Machine-learning estimates, not calculations

- Fd-3m LaRh2(100) on I4/mcm Ir3Si(110): ML-predicted r²SCAN+rVV10 work of interfacial separation 4.94 J m⁻²
- YPd3(110) grown on SrSnO3(001): ML-predicted r²SCAN+rVV10 (remark: this method failed a lab check: work of separation) work of interfacial separation 2.4 J m⁻²
- C2/c ZrMo2O8(20-1) on P63/mmc MgMoN2(0001): ML-predicted r²SCAN+rVV10 work of interfacial separation 2.01 J m⁻²
- TaNi2(001) grown on Ag2BaS2(0001): ML-predicted r²SCAN+rVV10 (remark: this method failed a lab check: work of separation) work of interfacial separation 1.92 J m⁻²
- P42/mnm IrO2(110) on Pm-3m Na3OCl(100): ML-predicted r²SCAN+rVV10 (remark: this method failed a lab check: work of separation) work of interfacial separation 1.82 J m⁻²
- C2/m NbAs2(001) on P-43m Cu3TaSe4(110): ML-predicted r²SCAN+rVV10 (remark: this method failed a lab check: work of separation) work of interfacial separation 1.14 J m⁻²
- R-3c Al2O3(0001) on R-3m RbHoSe2(10-14): ML-predicted r²SCAN+rVV10 work of interfacial separation 1.19 J m⁻²
- Fm-3m Ni(111) on I4/mcm Ta5Si3(110): ML-predicted r²SCAN+rVV10 work of interfacial separation 4.47 J m⁻²
- MoP(10-11) grown on W2C(101): ML-predicted r²SCAN+rVV10 work of interfacial separation 4.19 J m⁻²
- Nb3Au(100) grown on Pd7Se2(10-1): ML-predicted r²SCAN+rVV10 work of interfacial separation 4.12 J m⁻²
- ZnAl2Se4(100) grown on Cs2TeBr6(100): ML-predicted r²SCAN+rVV10 work of interfacial separation 0.15 J m⁻²
- SrRuO3(010) grown on Ac(100): ML-predicted r²SCAN+rVV10 work of interfacial separation 4.99 J m⁻²
- HfSi2(010) grown on PtGe2(010): ML-predicted r²SCAN+rVV10 work of interfacial separation 2.75 J m⁻²
- YPt3(110) grown on hexagonal GaN(11-20): ML-predicted r²SCAN+rVV10 (remark: this method failed a lab check: work of separation) work of interfacial separation 2.58 J m⁻²
- YB4(100) grown on ScTaO4(010): ML-predicted r²SCAN+rVV10 (remark: this method failed a lab check: work of separation) work of interfacial separation 1.3 J m⁻²
- P63/mmc Hf(0001) on P63/mmc PtSb(10-10): ML-predicted r²SCAN+rVV10 work of interfacial separation 3.27 J m⁻²
- Os(0001) grown on Mg(0001): ML-predicted r²SCAN+rVV10 work of interfacial separation 3.13 J m⁻²
- Ba(110) on OsO2(101) (rutile structure): ML-predicted r²SCAN+rVV10 (remark: this method has passed no lab check, and failed one on pairs that react) work of separation (WoS) 2.42 J m⁻²
- Zr2InN(0001) grown on Y3Ge5(001): ML-predicted r²SCAN+rVV10 work of interfacial separation 3.61 J m⁻²
- Sc2C(0001) grown on In(101): ML-predicted r²SCAN+rVV10 work of interfacial separation 2.57 J m⁻²
- Ba3SnO(111) grown on SrTl(100): ML-predicted r²SCAN+rVV10 work of interfacial separation 1.36 J m⁻²
- Pmmn Cu3Al(100) on I-42m V3S(101): ML-predicted r²SCAN+rVV10 work of interfacial separation 2.98 J m⁻²
- Mo-terminated Mo2B(001) (CuAl2 type) covered by Bi(0001): ML-predicted r²SCAN+rVV10 (remark: this method has passed no lab check, and failed one on pairs that react) work of separation (WoS) 2.35 J m⁻²
- RbO(013) grown on RbF(100): ML-predicted r²SCAN+rVV10 work of interfacial separation 0.16 J m⁻²
- Pd4S(110) grown on Ir(100): ML-predicted r²SCAN+rVV10 work of interfacial separation 4.58 J m⁻²
- Gd2BiO2(101) grown on CsAgO(110): ML-predicted r²SCAN+rVV10 (remark: this method failed a lab check: work of separation) work of interfacial separation 0.76 J m⁻²
- R-3m KLaS2(10-11) on Fm-3m Na2S(111): ML-predicted r²SCAN+rVV10 work of interfacial separation 0.38 J m⁻²
- LiYF4(112) (scheelite type) covered by Li(110): ML-predicted r²SCAN+rVV10 (remark: this method failed a lab check: a work of adhesion's change between two substrates) work of separation (WoS) 0.77 J m⁻²
- Nb5Se4(100) grown on Cr2AlC(0001): ML-predicted r²SCAN+rVV10 work of interfacial separation 2.13 J m⁻²
- La(111) on ZrO2(−111) (baddeleyite structure): ML-predicted r²SCAN+rVV10 (remark: this method failed a lab check: a work of adhesion's change between two substrates) work of separation (WoS) 1.54 J m⁻²
- R-3c LaCuO3(10-14) on P21/c Ca3WO6(010): ML-predicted r²SCAN+rVV10 (remark: this method failed a lab check: work of separation) work of interfacial separation 2.37 J m⁻²
- Nb5Ge3(110) grown on CdBr2(0001): ML-predicted r²SCAN+rVV10 (remark: this method failed a lab check: work of separation) work of interfacial separation 0.66 J m⁻²